Estimated by a model fitted to DFT

high-temperature BaSiO$_{3}$ (001) on top of cubic NaCl (100)
functional: estimated r2SCAN+rVV10
work of separation: 0.36 J/m²

hexagonal Sm (0001) on top of trigonal SrMg$_{2}$As$_{2}$ (0001)
functional: estimated r2SCAN+rVV10
remark: this method failed a lab check: work of separation
work of separation: 1.29 J/m²

Pm-3m LuMg(110) on I-42d CuGaS2(110)
functional: estimated r2SCAN+rVV10
remark: this method failed a lab check: work of separation
work of separation: 2.43 J/m²

orthorhombic HfSi$_{2}$ (021) on top of cubic GeTe (111)
functional: estimated r2SCAN+rVV10
remark: this method failed a lab check: work of separation
work of separation: 0.87 J/m²